A fitted model's guesses for known or invented materials (not first-principles results).

We ran ML-r2SCAN on In1 Li1 O6 Os1 (#102) and found that its hole mass is 2.81 m_e.
When Ag2 F6 Sn1 (#14) is calculated with ML-r2SCAN, the hole mass is 14.2 m_e.
We ran ML-r2SCAN+rVV10 on ordered Hg0.25Cd0.75Se (#215) and found that its hole mass is 0.73 m_e.
When Cd1 Ga1 In1 N4 Sn1 (#7) is calculated with ML-r2SCAN+rVV10, the hole mass is 1.26 m_e.
When Cl3 Fr1 Tl1 (#225) is calculated with ML-r2SCAN, the hole mass is 0.56 m_e.
When Cs3RbK2F6 (R32) is calculated with ML-r2SCAN, the hole mass is 5.2 m_e.
When CaSnN2 (I-42d) is calculated with ML-r2SCAN, the hole mass is 1.26 m_e.
We ran ML-r2SCAN on Mo2 O12 P2 Sr1 (#14) and found that its hole mass is 8.9 m_e.
When Eu3 Ge2 I14 S1 Yb3 (#2) is calculated with ML-r2SCAN+rVV10, the hole mass is 48 m_e.
We ran ML-r2SCAN on AgAs3S5 (C2/m) and found that its hole mass is 0.54 m_e.
When Li2HfOS2 (Cmc21) is calculated with ML-r2SCAN, the hole mass is 1.12 m_e.
When Al1 Cs1 O8 Si3 (#2) is calculated with ML-r2SCAN, the hole mass is 10.1 m_e.
When B3 F15 Ra2 Sr1 (#123) is calculated with ML-r2SCAN, the hole mass is 11.5 m_e.
When Cu1 Rb1 Se4 (#19) is calculated with ML-r2SCAN+rVV10, the hole mass is 2.96 m_e.
We ran ML-r2SCAN+rVV10 on Pb15 S48 V1 (#1) and found that its hole mass is 6.4 m_e.
We ran ML-r2SCAN+rVV10 on Ba1 Bi2 Ca1 Zn1 (#36) and found that its hole mass is 0.232 m_e.
When Br4 I1 Rb1 (#140) is calculated with ML-r2SCAN+rVV10, the hole mass is 9.2 m_e.
We ran ML-r2SCAN+U on CoTiAs2O6 (C2/c) and found that its hole mass is 6.2 m_e.
We ran ML-r2SCAN+rVV10 on Au1 Cd1 Rb1 S2 (#54) and found that its hole mass is 0.98 m_e.
We ran ML-r2SCAN+rVV10 on At2 Mn1 (#186) and found that its hole mass is 1.33 m_e.
We ran ML-r2SCAN on As2 Cs1 I1 O8 (#12) and found that its hole mass is 3.3 m_e.
When LiH5C3O4 (P21/c) is calculated with ML-r2SCAN, the hole mass is 7.9 m_e.
When GeV4O8 (I-4m2) is calculated with ML-r2SCAN, the hole mass is 8.0 m_e.
When K1 Se2 Y1 (#166) is calculated with ML-r2SCAN+rVV10, the hole mass is 0.72 m_e.
We ran ML-r2SCAN on CaCuF5 (C2/c) and found that its hole mass is 5.2 m_e.
We ran ML-r2SCAN+U on Co1 O4 Ti2 (#88) and found that its hole mass is 6.0 m_e.
We ran ML-r2SCAN on As2 Ca2 F23 Sr4 (#11) and found that its hole mass is 12.0 m_e.
We ran ML-r2SCAN+rVV10, averaged at 300 K on krypton difluoride (#136) and found that its mean hole mass is 2.30 mₑ.
When Ni1 O8 Pu2 (#12) is calculated with ML-r2SCAN, the hole mass is 2.79 m_e.
We ran ML-r2SCAN on K1 O5 Os1 Sr2 (#71) and found that its hole mass is 6.9 m_e.
When S6 Se1 Te2 Y6 (#63) is calculated with ML-r2SCAN, the hole mass is 0.67 m_e.
We ran ML-r2SCAN on Al1 Be2 N4 P1 (#115) and found that its hole mass is 1.06 m_e.